Estimates, from a fitted model

ML-estimated energy gap [eV]:
Si0.1Ge0.9O2 5.14
Mn5B3O9F 4.62
Al0.3Ga3.7Cu2Te7 1.18
CdAl4As4Se 2.22
KGaS2 3.65
Rb0.9Cu0.1HgSbSe3 1.59
Cs2Pt0.99Pd0.01Br6 1.80
GeTi2Te6 0.09
Sn0.46Ge0.54S 1.37
Si0.026Ge0.2415B0.7245Sn0.008 2.04
Ge0.54Pb0.46Se 0.80
ErGaCu2Te3.8S0.2 0.94
Na2Mg3(GeS4)2 3.33
Ag5SbS3Br2 1.75
Cu1.82Mn0.1O0.78N0.3 1.66
Na4Gd2Ti2Si2O13 4.15
CeMg3P3 0.89
LiDyS1.94Se0.06 3.27
Ca6Cu5Cl6O8 1.73
La0.92Nd0.08N0.94 1.42
Sr3LaFeS6 1.26
Ba0.25Sr0.75Fe2As2 0.25
Li2GeGa2Se6 2.61
BaBi0.2B1.8O4 4.08